* MgWO₄ (1̄11) with an Ir (111) overlayer: ML-r2SCAN+rVV10 (remark: this method failed a lab check) work of separation 1.00 J/m²
* MoO₂ (1̄01) with a CuZn (110) overlayer: ML-r2SCAN+rVV10 (remark: this method failed a lab check) work of separation 0.92 J/m²
* RuO₂ (100) with a Ga (010) overlayer: ML-r2SCAN+rVV10 (remark: this method failed a lab check) work of separation 2.34 J/m²
* zinc blende-type SiC (110) with a RuAl (110) overlayer: ML-r2SCAN+rVV10 (remark: this method failed a lab check) work of separation 3.61 J/m²